Output of a DFT surrogate for possibly hypothetical materials (not first-principles results).

When In2As4Se3S5 (space group Pmc21, orthorhombic) is calculated with ML-r2SCAN+rVV10, the hole mass is 1.39 m_0. When MgLiGaO3 (space group C2/m, monoclinic) is calculated with ML-r2SCAN+U, the hole mass is 2.57 m_0. We ran ML-r2SCAN on LiBaAgGeS4 (space group I-4) and found that its hole mass is 0.80 m_0. We ran ML-r2SCAN on C6H8N2O2 (space group P-1, triclinic) and found that its hole mass is 5.3 m_0. When Li7Cs2Sb3 (space group R3m, rhombohedral) is calculated with ML-r2SCAN+rVV10, the hole mass is 0.61 m_0. We ran ML-r2SCAN on MgBe2Si2O7 (space group C2/c, monoclinic) and found that its hole mass is 4.3 m_0. When Ge2O3 (space group P21/c) is calculated with ML-r2SCAN, the hole mass is 1.49 m_0. We ran ML-HSE06 with spin-orbit coupling where it matters, averaged at 300 K, over all directions on Tm3YN4 (space group P2/c, monoclinic) and found that its HSE06 mean hole effective mass m_h* is 0.50 m_0. When CrPa4Sb3O16 (space group Pbcn, orthorhombic) is calculated with ML-r2SCAN+U, the hole mass is 5.0 m_0. We ran ML-r2SCAN on ScRaIO6 (space group P312, trigonal) and found that its hole mass is 4.4 m_0. When Ba23Sr8CaO32 (space group P4/mmm) is calculated with ML-r2SCAN, the hole mass is 1.04 m_0. When olivine-type TbNaGeO4 is calculated with ML-r2SCAN, the hole mass is 3.6 m_0. We ran ML-r2SCAN+rVV10 on CdMg2Te3 (space group P3m1, trigonal) and found that its hole mass is 0.93 m_0. When Si4ON4 (space group Pmc21) is calculated with ML-r2SCAN, the hole mass is 1.08 m_0. When Mn3CrP4O16 (space group Pm, monoclinic) is calculated with ML-r2SCAN+U, the hole mass is 2.85 m_0. We ran ML-r2SCAN on W2Ag3Rb3O6F6 (space group R-3, rhombohedral) and found that its hole mass is 5.1 m_0. When NaBaInS3 (space group R3) is calculated with ML-r2SCAN+rVV10, the hole mass is 2.39 m_0. When W2OF8 (space group P1, triclinic) is calculated with ML-r2SCAN+U+rVV10, the hole mass is 9.3 m_0. When HgPbI2 (space group R3m, rhombohedral) is calculated with ML-r2SCAN+rVV10, the hole mass is 0.70 m_0. We ran ML-r2SCAN+rVV10 on C22H26Ge2N8O18 (space group P-1) and found that its hole mass is 13.1 m_0. We ran ML-r2SCAN on SrBa2F6 (space group R-3, rhombohedral) and found that its hole mass is 9.1 m_0. When TcCuO4I (space group P-1, triclinic) is calculated with ML-r2SCAN, the hole mass is 2.74 m_0. We ran ML-r2SCAN+U on NbCoBaO5 (space group C2/c, monoclinic) and found that its hole mass is 4.3 m_0. When RbGeTeF9 (space group Pmna) is calculated with ML-r2SCAN+rVV10, the hole mass is 10.1 m_0. When MnCoAc2O6 (space group Fm-3m, cubic) is calculated with ML-r2SCAN+U, the hole mass is 0.82 m_0. We ran ML-r2SCAN+U on Sc2NiO5 (space group Cm, monoclinic) and found that its hole mass is 3.23 m_0. We ran ML-r2SCAN on dittmarite-type KMgPO4·H2O and found that its hole mass is 9.3 m_0. When AlSiAs (space group Pmn21, orthorhombic) is calculated with ML-r2SCAN, the hole mass is 0.44 m_0. We ran ML-r2SCAN+rVV10 on C10H8N6O4Tl2 (space group P21/c, monoclinic) and found that its hole mass is 5.0 m_0. We ran ML-r2SCAN+U on Cu2GaLaO7 (space group P-1, triclinic) and found that its hole mass is 3.7 m_0. We ran ML-r2SCAN+rVV10 on Mg9Sr3Ba12Sb16As8 (space group Cmm2, orthorhombic) and found that its hole mass is 0.58 m_0. We ran ML-r2SCAN on Nb7TaLi8O24 (space group R3, rhombohedral) and found that its hole mass is 4.7 m_0.